compound	symmetry	method	result
CuAg2(CO3)2(100) slab	P-1	ML-r2SCAN	estimated energy gap at the surface 0.9 eV
AlCr4AgSe4S4	I212121	ML-r2SCAN	first moment of the normalized phonon density of states 213 cm⁻¹